Surrogate-model predictions

Crystal  Space group  Case  Functional  E_vac − E_VBM [eV]
triclinic SbAs6PSe12(010) surface  P-1  from the bulk band edges  ML-r²SCAN+rVV10  5.46
monoclinic Gd(SO4)(OLi)  P21/c  (100) surface plane, from the bulk band edges  ML-r²SCAN  7.27
GaF4  P43212  (001) surface, from the bulk band edges  ML-HSE  12.06
monoclinic C7H8O5(111) surface  C2/c  from the bulk band edges  ML-HSE  6.90
CuNbS3  Pnma  (100) surface, from the bulk band edges  ML-HSE  5.95
Sr2ZnGe2TeS6  P-421m  (110) surface, from the bulk band edges  ML-HSE  5.83
monoclinic VSe4(30-1) surface  C2/c  from the bulk band edges  ML-r²SCAN+rVV10  4.99
monoclinic Zn2HgTe3(010) surface  Cc  from the bulk band edges  ML-r²SCAN+rVV10  5.24
rhombohedral GeAs2Se4(10-10) surface  R-3m  from the bulk band edges  ML-HSE  5.05
orthorhombic BaPF5(011) surface  Pbcm  from the bulk band edges  ML-r²SCAN  6.91
cubic ordered Ga0.875Al0.125As(110) surface  F-43m  from the bulk band edges  ML-r²SCAN+rVV10  5.21
Tc3BiO7  Cmcm  (001) surface, from the bulk band edges  ML-HSE  5.05
trigonal Rb3FrMo2O8(0001) surface  P-3m1  from the bulk band edges  ML-HSE  6.60
orthorhombic Ca5Si2P6(001) surface  Pbam  from the bulk band edges  ML-r²SCAN+rVV10  2.64
orthorhombic NiLi2S2(210) surface  Pnma  from the bulk band edges  ML-r²SCAN  4.93
orthorhombic AsP2(100) surface  Cmc21  from the bulk band edges  ML-r²SCAN  5.16
orthorhombic Al2(CO3)2(C2O4)·2H2O(130) surface  Cmcm  from the bulk band edges  ML-HSE  8.71
monoclinic ZnGeN2(010) surface  P21/c  from the bulk band edges  ML-r²SCAN  6.08
triclinic BaCaAs2O7(100) surface  P-1  from the bulk band edges  ML-HSE  7.92
tetragonal TlSr2Cl5(102) surface  I4/mcm  from the bulk band edges  ML-HSE  7.19
InGa2As3  R-3  (10-10) surface, from the bulk band edges  ML-HSE  5.14
monoclinic Sr3Ga2As4(101) surface  C2/c  from the bulk band edges  ML-r²SCAN+rVV10  3.62
monoclinic Rb2GeTeS2(100) surface  C2/m  from the bulk band edges  ML-r²SCAN+rVV10  4.40
K3Li3P2  P3m1  (01-13) surface, from the bulk band edges  ML-r²SCAN+rVV10  2.45